Machine-learning estimates, not calculations

We ran ML-estimated r²SCAN+rVV10 on a MnF$_{2}$(101)/SrMg$_{2}$Bi$_{2}$(10$\bar{1}$1) stack and found that its work of separation is 0.8 J/m². We ran ML-estimated r²SCAN+rVV10 on I41md NbP(101) on Pbam Pb3O4(100) (remark: this method failed a lab check: work of separation) and found that its work of separation is 2.79 J/m².